Approximate values from a learned model for possibly hypothetical materials (not simulated directly)

[ML-hybrid DFT (HSE06)] BeCdSn2As4 in I-4, (001) surface, from the bulk band edges: electron affinity = 4.32 eV
[ML-hybrid DFT (HSE06)] CaSe (calcium selenide) in No. 67, (110) facet, from the bulk band edges: electron affinity = 2.31 eV
[ML-DFT (r2SCAN)] ZnSi2O5 in No. 60, (100) facet, from the bulk band edges: electron affinity = 2.62 eV
[ML-DFT (r2SCAN)] Ca2V2O7 (calcium pyrovanadate) in No. 12, (021) facet, from the bulk band edges: electron affinity = 4.01 eV
[ML-DFT (r2SCAN)] Bi4CuO7 in No. 63, (312) facet, from the bulk band edges: electron affinity = 3.46 eV
[ML-r²SCAN+rVV10] Cu3Al4Sr6Cs3As10 in No. 62, (001) facet, from the bulk band edges: electron affinity = 0.89 eV
[ML-DFT (r2SCAN)] IrAs2 (iridium diarsenide) in No. 14, (010) facet, from the bulk band edges: electron affinity = 4.75 eV
[ML-DFT (r2SCAN)] Zr4TaCa7O17F in No. 81, (111) facet, from the bulk band edges: electron affinity = 1.74 eV
[ML-DFT (r2SCAN)] Ba4PNSe in Cmcm, (001) surface, from the bulk band edges: electron affinity = 1.70 eV
[ML-hybrid DFT (HSE06)] Zn3WN4 in Pmn21, (010) surface, from the bulk band edges: electron affinity = 2.45 eV
[ML-hybrid DFT (HSE06)] AgVF7 in No. 14, (10-1) facet, from the bulk band edges: electron affinity = 7.46 eV
[ML-DFT (r2SCAN)] phenacite-type zinc germanate, (10-14) facet, from the bulk band edges: electron affinity = 4.98 eV
[ML-hybrid DFT (HSE06)] Pt9Ti3Sr2Ba6O32 in No. 12, (110) facet, from the bulk band edges: electron affinity = 2.74 eV
[ML-hybrid DFT (HSE06)] Zn2SrS3 in No. 43, (010) facet, from the bulk band edges: electron affinity = 2.61 eV
[ML-hybrid DFT (HSE06)] NbBe35O36 in No. 1, (010) facet, from the bulk band edges: electron affinity = 1.51 eV
[ML-hybrid DFT (HSE06)] CaAg2GeS4 in No. 121, (101) facet, from the bulk band edges: electron affinity = 3.24 eV
[ML-hybrid DFT (HSE06)] Ga7BN8 in No. 8, (001) facet, from the bulk band edges: electron affinity = 3.01 eV
[ML-hybrid DFT (HSE06)] NiTlIn2F6 in No. 12, (001) facet, from the bulk band edges: electron affinity = 2.80 eV
[ML-hybrid DFT (HSE06)] Ga6S7 in No. 11, (10-2) facet, from the bulk band edges: electron affinity = 4.24 eV
[ML-DFT (r2SCAN)] Ca4CN4 in No. 14, (001) facet, from the bulk band edges: electron affinity = 0.18 eV
[ML-hybrid DFT (HSE06)] MgCu2SiSe4 in No. 121, (103) facet, from the bulk band edges: electron affinity = 3.77 eV
[ML-DFT (r2SCAN)] ZrHf2Sr3N6 in No. 12, (20-5) facet, from the bulk band edges: electron affinity = 2.15 eV
[ML-hybrid DFT (HSE06)] Sr2Si3O8 in No. 4, (010) facet, from the bulk band edges: electron affinity = -0.78 eV
[ML-hybrid DFT (HSE06)] ZnCdSe2 in No. 115, (100) facet, from the bulk band edges: electron affinity = 4.38 eV